Estimated by a model fitted to DFT

CdTe (F-43m), migration of interstitial La, zinc-blende, charge +3; surrogate r2SCAN; migration barrier 1.08 eV